Estimates, from a fitted model

Each compound, then its ML-estimated band gap [eV]
KYO2 [R-3m] 6.1
AgGeHgNiO4 2.1
Cs6K3InP4 1.0
Ag1.4Na0.6O 1.8
W0.9Te0.1O3 2.8
K2Mo2Si0.1Se1.9O11 3.2
Rb4Cd2Ge3S10 2.9
BeAl2O3.4N0.6 7.3
SbS0.8Se0.2I 1.8
CsSmSiSe4 2.7
YAg3Sn6Se12S3 1.2
Ca2OS [F-43m] 4.7
Li3FeN6C6 4.2
MgAs2 1.6
ScTaMo3Pb5O18 3.2
K6Ta2.42Nb1.58S25 2.0